At the ML-r2SCAN+rVV10 with HSE06 band edges level, F-43m GaSb(110) on P-3m1 HfSe2(0001) shows a valence offset (film less substrate) of 0.93 eV. At the ML-r2SCAN and r2SCAN+rVV10 level, GeS2 (P63/mmc, No. 194) shows a static permittivity of 14.0. At the ML-r2SCAN level, AcSGe3(11-20) surface (P63/mmc, No. 194) shows a work function of 3.97 eV. At the ML-r2SCAN+rVV10 with HSE06 band edges level, orthorhombic SrN6(001) covered by hexagonal Mg(10-10) (remark: this method failed a lab check) shows an electron barrier of 1.10 eV. At the ML-r2SCAN+rVV10 level, cubic SrO(100) covered by hexagonal WC(10-10) (remark: this method failed a lab check) shows a work of separation of 0.70 J/m². At the ML-r2SCAN+rVV10 level, amorphous Si86Al14 oxynitride with 43% N (remark: a learned potential made the glass) shows a density of 2.74 g/cm³. According to ML-HSE06, Rb3FeAs2(110) surface (C2/c, No. 15) (from the bulk band edges) has an ionization potential of 2.16 eV. According to ML-r2SCAN+rVV10, amorphous Si27.5B15.5O14.2N42.7 (remark: a learned potential made the glass) has a density of 2.66 g/cm³. According to ML-r2SCAN, Ca2Au3ZnGe4 (P-4m2) has a plasma frequency of 4.80 eV. At the ML-r2SCAN+rVV10 level, the (110) surface of CsMgCl3 (Pm-3m) shows an ionization potential of 7.62 eV. According to ML-r2SCAN+rVV10, the CuZn(110)/ML SnSe2 junction has a unrelaxed work of separation of 3.77 J/m². According to ML-HSE06, Np3ZnGaRhO12 (Pc, No. 7) has an electronic permittivity of 5.67.